Machine-learning estimates, not calculations

ML-HSE06 run on wurtzite ZnO, interstitial Mn immediately neighbouring substitutional As on the O site finished: pair binding energy at total charge +2 = 1.55 eV
surrogate HSE06 run on zinc-blende InP [F-43m], single B atom replacing In next to a single In vacancy finished: binding energy of the pair in charge state 0 = 0.16 eV
ML-predicted HSE06 run on monoclinic HfO2, nearest-neighbor pair of a Si atom occupying an O site and Mg on the Hf site finished: binding energy with pair and constituents neutral = 5.55 eV
estimated HSE06 run on crystalline InGaZnO4, with Ga and Zn ordered in rows, Y substituting for Ga next to Zn substituting for Ga finished: binding energy (positive if they attract) (Y_Ga(0) + Zn_Ga(0) → Y_Ga–Zn_Ga(0)) = 0.15 eV
estimated HSE06 run on α-quartz SiO2, Li at a Si site next to a F interstitial finished: binding energy (positive if they attract) (Li_Si(-1) + F_i(-1) → Li_Si–F_i(-2)) = 0.83 eV
ML-predicted HSE06 run on bixbyite In2O3, S substituting for O beside substitutional S on the O sublattice finished: neutral binding energy = 0.21 eV
ML-HSE06 run on wurtzite GaN [P63mc], Ag on the Ga sublattice and a single H interstitial side by side finished: pair binding energy at total charge -1 = 2.08 eV
surrogate HSE06 run on α-Al2O3, Li_Al-P_Al complex finished: charge-conserving binding energy for Li_Al(-2) + P_Al(0) → Li_Al–P_Al(-2) = 0.38 eV
ML-estimated HSE06 run on 4H-SiC, substitutional In on the Si sublattice next to Mo at a Si site finished: binding energy of the -1 complex = 0.1 eV
ML-estimated HSE06 run on wurtzite AlN, Cr_i interstitial beside zirconium on the aluminum site finished: neutral binding energy = 1.21 eV
ML-estimated HSE06 run on beta-Si3N4 [P63/m], B at a Si site next to Sn replacing a Si atom finished: binding energy (positive if they attract) (between neutral defects) = 0.32 eV
ML-estimated HSE06 run on fluorite CaF2, Hf substituting for Ca and the As-on-F substitution on neighbouring sites finished: stabilization energy of the pair in As_F(-2) + Hf_Ca(+2) → As_F–Hf_Ca(0) = 3.42 eV
ML-predicted HSE06 run on monoclinic ZrO2, single O vacancy and the O vacancy on neighbouring sites finished: binding energy (positive if they attract) (v_O(+1) + v_O(+1) → v_O–v_O(+2)) = -0.07 eV
estimated HSE06 run on β-Ga2O3, substitutional S on the O site adjacent to substitutional Cu on the Ga site finished: association energy for Cu_Ga(0) + S_O(+4) → Cu_Ga–S_O(+4) = 3.2 eV
ML-predicted HSE06 run on cubic BN, Mg on B's site next to Ta on B's site finished: charge-neutral pair binding energy = 4.69 eV
ML-predicted HSE06 run on anatase TiO2, Al on Ti's site next to Zn on Ti's site finished: binding energy (positive if they attract) (between neutral defects) = 0.7 eV